Formula & Space group & Theory & in-plane (ab) electron effective mass [m_0] \\
\hline
Al4GeSb2Se & I-42m & ML-r²SCAN+rVV10 & 0.32 \\
FrV(SeO$_4$)$_2$ & P$\bar{3}$ & ML-r²SCAN+U & 6.7 \\
GdScH$_2$Br$_4$ & P$\bar{6}$m2 & ML-r²SCAN+rVV10 & 10.4 \\
SrY$_2$Ta$_2$O$_9$ & I4/mmm & ML-r²SCAN & 0.45 \\
BaIn$_2$SnO$_6$ & R$\bar{3}$ & ML-r²SCAN & 0.33 \\
Ba$_2$PdIrO$_6$ & I4/m & ML-r²SCAN & 2.42 \\
Ra$_2$OTe & P4/nmm & ML-r²SCAN+rVV10 & 0.29 \\
CsK(BF4)2 & R-3m & ML-r²SCAN & 0.62 \\
Ra$_8$Rh$_3$PBr$_4$ & R$\bar{3}$m & ML-r²SCAN+rVV10 & 0.62 \\
LaBiV$_2$O$_8$ & I$\bar{4}$ & ML-r²SCAN & 2.22 \\
Zn$_2$FeF$_6$ & P4$_2$/mnm & ML-r²SCAN+U & 0.46 \\
BaMgSc$_4$S$_8$ & R3m & ML-r²SCAN & 0.73 \\
Li2YTmZr2Se8 & P-3m1 & ML-r²SCAN+rVV10 & 0.47 \\
Cs$_3$Ba$_2$CdF$_9$ & P$\bar{3}$m1 & ML-r²SCAN & 0.56 \\
RbNa$_2$SbO$_4$ & I$\bar{4}$2m & ML-r²SCAN+rVV10 & 0.49 \\
Cd2Sn3O8 & R-3m & ML-r²SCAN & 0.229 \\
HgTl$_2$YCl$_6$ & R3 & ML-r²SCAN+rVV10 & 2.62 \\
CuRhSe$_2$ & R$\bar{3}$m & ML-r²SCAN & 0.32 \\
NaAg$_2$LaCl$_6$ & R3 & ML-r²SCAN & 1.58 \\
Sc$_2$PbAt$_2$ & R$\bar{3}$m & ML-r²SCAN+rVV10 & 0.39 \\
TlFeGeF6 & P3m1 & ML-r²SCAN+rVV10 & 26.1 \\
NH$_4$Mg$_2$(BO$_3$)F$_2$ & R3 & ML-r²SCAN+rVV10 & 0.53 \\
MnRh$_2$Sb$_2$(PO$_4$)$_6$ & R$\bar{3}$ & ML-r²SCAN+U & 5.3 \\
Sr$_2$Ag$_2$TeSF$_2$ & P4mm & ML-r²SCAN & 0.30 \\